Properties predicted by machine learning for possibly hypothetical materials (not calculations).

| Crystal | Symmetry | Case | Functional | Energy cost of swapping two nearby atoms [eV] |
|---|---|---|---|---|
| Sr<sub>2</sub>TaGe<sub>18</sub>Ir<sub>12</sub>Rh<sub>6</sub> | P6<sub>3</sub>mc, no. 186 | rhodium–tantalum anti-site defect pair, charge: 0 | ML-r²SCAN | 1.05 |
| Al<sub>2</sub>Ge<sub>4</sub>O<sub>11</sub> | P-1, no. 2 | aluminum–germanium anti-site defect pair, charge: 0 | ML-r2SCAN+rVV10 | 0.39 |
| Zr<sub>9</sub>As<sub>2</sub> | Pbam, no. 55 | arsenic–zirconium anti-site defect pair, charge: 0 | ML-r²SCAN | 1.95 |
| Zr3ZnIn2Sn2 | P6/mmm | Zn and Zr on each other's sites, charge: 0 | ML-r²SCAN | 1.81 |
| NiRu4Ir7 | P-1 | Ni and Ru on each other's sites, charge: 0 | ML-r²SCAN | -0.28 |
| Sc<sub>5</sub>Ge<sub>3</sub> | P6<sub>3</sub>/mcm, no. 193 | germanium–scandium anti-site defect pair, charge: 0 | ML-r²SCAN | 5.43 |
| Mn5SiP2 | Immm | P and Mn on each other's sites, charge: 0 | ML-r2SCAN+rVV10 | 3.21 |
| GaCuV<sub>2</sub> | P4/mmm, no. 123 | vanadium–copper anti-site defect pair, charge: 0 | ML-r²SCAN | 1.03 |
| Mo<sub>3</sub>Ba<sub>2</sub>Sb<sub>3</sub> | P-6m2, no. 187 | antimony–molybdenum anti-site defect pair, charge: 0 | ML-r²SCAN | 4.72 |
| Y<sub>4</sub>PS<sub>3</sub> | Cmmm, no. 65 | yttrium–phosphorus anti-site defect pair, charge: 0 | ML-r²SCAN | 7.81 |
| Zr<sub>3</sub>Sr<sub>4</sub>O<sub>10</sub> | P3, no. 143 | strontium–zirconium anti-site defect pair, charge: 0 | ML-r²SCAN | 2.12 |
| MnAu<sub>2</sub>Tb<sub>2</sub> | P4/mbm, no. 127 | gold–manganese anti-site defect pair, charge: 0 | ML-r²SCAN | 0.44 |